Neural-network predictions for materials that may not exist (not calculations)

Formula	Space group	Functional	Electronic contribution to the dielectric constant
Rb3OsO5	Cmcm, orthorhombic	ML-HSE06	3.12